These calculated values have been blurred a little, so none is exact

Task: estimate the approximate HSE06 result for a complex of Sr on the Hf site and an O-site vacancy (SrHf–VO) in HfO2 (Pca2_1).
Answer: binding energy (positive if they attract) (Sr_Hf(-2) + v_O(0) → Sr_Hf–v_O(-2)) 0.45 eV

Task: estimate the approximate HSE06 result for Al diffusing interstitially in α-quartz GeO2 (P3_121) (charge state +1).
Answer: migration barrier (in all three dimensions) 2.67 eV

Q: What does approximate HSE06 give for Ga on Si's site next to Sn on Si's site in α-quartz SiO2 (P3221) (remark: the host may rearrange around Ga_Si–Sn_Si(+1))?
A: The binding energy (positive if they attract) (Fermi level at the valence band's top) is -0.2 eV.

Task: estimate the approximate HSE06 result for a complex of substitutional C and Li in an interstitial position (C_Si–Li_i) in Si.
Answer: binding energy (positive if they attract) (Fermi level at the valence band's top) -0.18 eV